Estimated by a model fitted to DFT

According to ML-predicted HSE06, Zn on Si's site next to a vacancy of C in 4H-SiC (remark: shallow levels aren't counted) has a location of ε(+1/0) above the valence band edge of 0.18 eV.
According to ML-predicted HSE06, a complex of As in place of one Hf atom and a W atom occupying a Hf site in polar orthorhombic HfO2 (remark: shallow levels aren't counted) has a ε(-3/-4) referenced to the valence band edge of 5.21 eV.